Estimated by a model fitted to DFT

θ-aluminium oxide [C2/m, No. 12], hydrogen-phosphorus pair (H_i–P_Al)
functional: surrogate hybrid DFT (HSE06)
association energy (energy released on pairing) for (P_Al–H_i)′′′ from P_Al′′ + H_i′: 0.08 eV

3C-SiC [F-43m], Bi on C's site next to a vacancy of C
functional: ML-predicted hybrid DFT (HSE06)
association energy (energy released on pairing) for p-type limit, E_F = E_v: 0.48 eV

wurtzite ZnO [P63mc], interstitial Cu next to interstitial Na
functional: ML-predicted hybrid DFT (HSE06)
association energy (energy released on pairing) for neutral pair from neutral constituents: -0.27 eV

monoclinic HfO2 [P21/c], In on Hf's site next to interstitial N
functional: ML-estimated hybrid DFT (HSE06)
association energy (energy released on pairing) for n-type limit, E_F = E_c: -0.42 eV